ML-r²SCAN with HSE06 band edges gives a Sn-on-O substitution (SnO) in orthorhombic YCoO3 (yttrium cobaltite) (Pnma, No. 62) (remark: further charges may be stable) an ε(+1/0) − Ev of 2.3 eV.

ML-r²SCAN with HSE06 band edges predicts that interstitial As in CsKSi4As6 (C2/c) (remark: further charges may be stable) has an ε(+1/0) − Ev of 0.5 eV.